Estimates for ideal, clean interfaces

{"formula": "Pd4S(100) [P-42_1c]/ZnO(11-20) [P6_3mc] stack", "xc": "surrogate r²SCAN+rVV10", "remark": "this method failed a lab check: work of separation", "ideal work of separation [J m-2]": 1.83}
{"formula": "Nb2Se(100) [C2/m]/Mo3Si(111) [Pm-3n] stack", "xc": "surrogate r²SCAN+rVV10", "ideal work of separation [J m-2]": 2.89}
{"formula": "I4/mcm Ni2B(211) on Fd-3m LaNi2(100)", "xc": "surrogate r²SCAN+rVV10", "ideal work of separation [J m-2]": 3.49}
{"formula": "Fm-3m Pt(111) on F-43m LuNiSb(110)", "xc": "surrogate r²SCAN+rVV10", "remark": "this method failed a lab check: work of separation", "ideal work of separation [J m-2]": 3.58}
{"formula": "Ibam SiSe2(010) on Fm-3m SnF3(100)", "xc": "surrogate r²SCAN+rVV10", "ideal work of separation [J m-2]": 0.31}
{"formula": "Re(0001) on a tetragonal zirconia-type ZrO2(001) substrate", "xc": "surrogate r²SCAN+rVV10", "remark": "this method failed a lab check: a work of adhesion's change between two substrates", "ideal work of separation [J m-2]": 1.51}
{"formula": "SrO2(001) [I4/mmm]/HfO2(100) [P4_2/nmc] stack", "xc": "surrogate r²SCAN+rVV10", "ideal work of separation [J m-2]": 1.37}
{"formula": "V6C5(0001) [P3_112]/P(010) [Cmce] stack", "xc": "surrogate r²SCAN+rVV10", "remark": "this method failed a lab check: work of separation", "ideal work of separation [J m-2]": 1.85}
{"formula": "RbI(110) [Fm-3m]/CdF2(110) [Fm-3m] stack", "xc": "surrogate r²SCAN+rVV10", "ideal work of separation [J m-2]": 0.54}
{"formula": "Pt(001) on a LaInO3(001) substrate", "xc": "surrogate r²SCAN+rVV10", "remark": "this method failed a lab check: a work of adhesion's change between two substrates", "ideal work of separation [J m-2]": 1.83}
{"formula": "I4/mmm La2BiO2(103) on P6/mmm ScB2(10-11)", "xc": "surrogate r²SCAN+rVV10", "ideal work of separation [J m-2]": 1.81}
{"formula": "Mg3NF3(100) [Pm-3m]/CrN(100) [Fm-3m] stack", "xc": "surrogate r²SCAN+rVV10", "ideal work of separation [J m-2]": 2.71}
{"formula": "TiRu(100) [Pm-3m]/Hf(10-10) [P6_3/mmc] stack", "xc": "surrogate r²SCAN+rVV10", "ideal work of separation [J m-2]": 5.33}
{"formula": "AgMg(110) on N-ended MoN(11−20) (δ-MoN structure)", "xc": "surrogate r²SCAN+rVV10", "remark": "this method has passed no lab check, and failed one on pairs that react", "ideal work of separation [J m-2]": 1.57}
{"formula": "WC(11-20) [P-6m2]/Hf(10-10) [P6_3/mmc] stack", "xc": "surrogate r²SCAN+rVV10", "ideal work of separation [J m-2]": 6}
{"formula": "TiB2(10-12) [P6/mmm]/HfO2(100) [P4_2/nmc] stack", "xc": "surrogate r²SCAN+rVV10", "remark": "this method failed a lab check: work of separation", "ideal work of separation [J m-2]": 2.24}
{"formula": "Hf(10-10) [P6_3/mmc]/W(100) [Im-3m] stack", "xc": "surrogate r²SCAN+rVV10", "ideal work of separation [J m-2]": 5.82}
{"formula": "YGe3(010) [Cmcm]/Nb2Se(001) [C2/m] stack", "xc": "surrogate r²SCAN+rVV10", "ideal work of separation [J m-2]": 1.67}
{"formula": "CoGe(100) [C2/m]/WSi2(001) [I4/mmm] stack", "xc": "surrogate r²SCAN+rVV10", "ideal work of separation [J m-2]": 3.12}
{"formula": "Te2SO7(010) [Pmn2_1]/Ge(100) [Fd-3m] stack", "xc": "surrogate r²SCAN+rVV10", "ideal work of separation [J m-2]": 0.45}
{"formula": "TiSe2(0001) [P-3m1]/PtO2(010) [Pnnm] stack", "xc": "surrogate r²SCAN+rVV10", "remark": "this method failed a lab check: work of separation", "ideal work of separation [J m-2]": 0.36}
{"formula": "Pd(001) on Li2O(111) (antifluorite structure)", "xc": "surrogate r²SCAN+rVV10", "remark": "this method failed a lab check: a work of adhesion's change between two substrates", "ideal work of separation [J m-2]": 0.99}
{"formula": "MnGa(001) [P4/mmm]/ZrC(100) [Fm-3m] stack", "xc": "surrogate r²SCAN+rVV10", "ideal work of separation [J m-2]": 2.71}
{"formula": "TiAl3(101) [I4/mmm]/Mg2SiO4(100) [Pnma] stack", "xc": "surrogate r²SCAN+rVV10", "remark": "this method failed a lab check: work of separation", "ideal work of separation [J m-2]": 1.25}